ML-r2SCAN+rVV10 predicts that Li4Tl6Cd5Br10F10 in Pc has a hole effective mass of 2.32 m0.
ML-HSE06 gives the (0 1 -2) surface plane of PbSn3Nb4O12F4 in P-1 (from the bulk band edges) an IP of 7.05 eV.
ML-r²SCAN gives Nb3Fe10Si2Ru5 in P-1 a plasma energy ħω_p of 2.11 eV.
ML-r²SCAN predicts that K6Si2O7 in P21/c has an electron effective mass of 0.50 m0.
ML-r²SCAN predicts that Ba4Au9Sn13 in P-6m2 has a predicted band gap of 0.00 eV.
ML-r²SCAN gives KTl2PaF8 in I-4m2 an electron effective mass of 33 m0.
ML-r²SCAN predicts that a neutral V_La center in La2Y3N4 in P-1 (La-rich growth conditions) has a formation energy E_f of 2.47 eV.
ML-r2SCAN+rVV10 predicts that ordered Hg0.25Cd0.75Se in P-43m has an α_V/3 at 300 K of 3.3 ppm/K.